ML-r²SCAN gives a neutral N vacancy in Hf2Sc3N4 [P-3m1] (N-rich) an E_form of 4.43 eV.